1. TaWGa<sub>4</sub> (C2/m): ML-r²SCAN stiffness matrix element C<sub>33</sub> 296 GPa
2. ScS<sub>2</sub> (Pnma): ML-r²SCAN+rVV10 electron effective mass along the c axis 0.84 m_e